Surrogate-model predictions

When ScAl3C3(0001) on Ba2MgWO6(111) is calculated with surrogate r2SCAN+rVV10, the work of separation is 2.7 J/m².
We ran surrogate r2SCAN+rVV10 on Mg2NF(101) on SiGe(110) and found that its work of separation is 0.8 J/m².
We ran surrogate r2SCAN+rVV10 on Cu3Au(111) on Li-ended LiAlO2(101) (γ-LiAlO2 structure) (remark: this method failed a lab check: a work of adhesion's change between two substrates) and found that its work of separation is 0.6 J/m².
We ran surrogate r2SCAN+rVV10 on Pd3Sn(111) on Sc2C(0001) and found that its work of separation is 3.5 J/m².